Machine-learning estimates, not calculations

At the ML-predicted HSE06 level, the Sn–C complex (Sn<sub>Ga</sub>–C<sub>i</sub>) in zinc-blende GaSb shows an E<sub>b</sub> (Sn<sub>Ga</sub><sup>•</sup> + C<sub>i</sub>′′ ⇌ (Sn<sub>Ga</sub>–C<sub>i</sub>)′, positive if bound) of 0.74 eV.
According to estimated HSE06, F on O's site next to interstitial H in Cu2O (Pn-3m) (remark: shallow levels aren't counted) has a (0/+) defect level above the top of the valence band of 0.17 eV.
At the ML-HSE06 level, the Al–Li complex (Al<sub>Zr</sub>–Li<sub>Zr</sub>) in monoclinic ZrO<sub>2</sub> (No. 14) shows an E<sub>b</sub> (Al<sub>Zr</sub><sup>×</sup> + Li<sub>Zr</sub><sup>•</sup> ⇌ (Al<sub>Zr</sub>–Li<sub>Zr</sub>)<sup>•</sup>, positive if bound) of 1.24 eV.
At the ML-HSE06 level, the As–vacancy complex (As<sub>Ga</sub>–V<sub>Ga</sub>) in monoclinic Ga<sub>2</sub>O<sub>3</sub> shows an E<sub>b</sub> (As<sub>Ga</sub><sup>••</sup> + V<sub>Ga</sub>′ ⇌ (As<sub>Ga</sub>–V<sub>Ga</sub>)<sup>•</sup>, positive if bound) of 1.43 eV.
At the surrogate HSE06 level, the As–vacancy complex (As<sub>Se</sub>–V<sub>Zn</sub>) in sphalerite ZnSe shows an E<sub>b</sub> (n-type limit, E<sub>F</sub> = E<sub>c</sub>, positive if bound) of -1.04 eV.
At the ML-estimated r²SCAN level, vacancy-assisted diffusion of substitutional Re on Al sites in θ-Al<sub>2</sub>O<sub>3</sub> (No. 12) (-1 charge state) shows a migration barrier of 3.23 eV.
According to ML-predicted HSE06, a substitutional Mg atom neighboring a vanadium interstitial defect in C (No. 227) (remark: shallow levels aren't counted) has a (0/+) defect level above the top of the valence band of 2.14 eV.
At the ML-predicted HSE06 level, the Cd–Lu complex (Cd<sub>Hf</sub>–Lu<sub>Hf</sub>) in m-HfO<sub>2</sub> (remark: shallow levels aren't counted) shows a (3-/-) defect level above the top of the valence band of 1.53 eV.
According to ML-predicted HSE06, the Ta–Ni complex (Ta<sub>Si</sub>–Ni<sub>i</sub>) in diamond cubic Si (No. 227) has an E<sub>b</sub> (Ta<sub>Si</sub><sup>•</sup> + Ni<sub>i</sub><sup>×</sup> ⇌ (Ta<sub>Si</sub>–Ni<sub>i</sub>)<sup>•</sup>, positive if bound) of 0.11 eV.
At the ML-predicted HSE06 level, the C–Sn complex (C<sub>La</sub>–Sn<sub>La</sub>) in hexagonal La<sub>2</sub>O<sub>3</sub> shows an E<sub>b</sub> (C<sub>La</sub><sup>•••</sup> + Sn<sub>La</sub><sup>•</sup> ⇌ (C<sub>La</sub>–Sn<sub>La</sub>)<sup>••••</sup>, positive if bound) of 0.6 eV.
At the ML-HSE06 level, Ba on Zr's site next to Ta on Hf's site in HfZrO4 (Pc) (an ordered alloy) (remark: shallow levels aren't counted) shows a (3-/2-) defect level above the top of the valence band of 5.28 eV.
At the ML-HSE06 level, Lu on Si's site next to Ti on Zr's site in ZrSiO4 (I41/amd) shows an E<sub>b</sub> (neutral pair from neutral constituents, positive if bound) of 0.64 eV.
According to ML-estimated HSE06, the B–vacancy complex (B<sub>Ce</sub>–V<sub>O</sub>) in ceria (CeO<sub>2</sub>) (No. 225) (remark: shallow levels aren't counted) has a (3+/4+) defect level above the top of the valence band of 0.31 eV.
According to ML-predicted HSE06, the Ca–Cl complex (Ca<sub>Sn</sub>–Cl<sub>O</sub>) in rutile SnO<sub>2</sub> (No. 136) has an E<sub>b</sub> (Ca<sub>Sn</sub><sup>×</sup> + Cl<sub>O</sub><sup>•</sup> ⇌ (Ca<sub>Sn</sub>–Cl<sub>O</sub>)<sup>•</sup>, positive if bound) of 1.22 eV.
At the surrogate r²SCAN level, migration of the Mo interstitial in bulk 2H-WSe<sub>2</sub> (No. 194) (+1 charge state) shows a migration barrier of 1.43 eV.
At the estimated HSE06 level, Al on Mo's site next to interstitial Cl in 2H-MoS2 (P63/mmc) (remark: shallow levels aren't counted) shows a (-/0) defect level above the top of the valence band of 0.11 eV.